Compound; Space group; Method; α_V/3 at room temperature [ppm/°C]
Ti₂MnCo₂Sb₂Pt; No. 166; ML-r2SCAN; 11.4